Machine-learning estimates, not calculations

1. orthorhombic V6Si5(010)/rhombohedral IrF3(10-14): ML-r²SCAN+rVV10 (remark: this method failed a lab check: work of separation) work of separation 4.7 J/m²
2. cubic TiTc(100)/hexagonal BN(0001): ML-r²SCAN+rVV10 (remark: this method failed a lab check: work of separation) work of separation 1 J/m²
3. cubic Rb2TeCl6(100)/rhombohedral Sb2Te3(0001): ML-r²SCAN+rVV10 work of separation 0.2 J/m²
4. hexagonal MnTe(0001)/rhombohedral Ge4As2Te7(0001): ML-r²SCAN+rVV10 work of separation 0.3 J/m²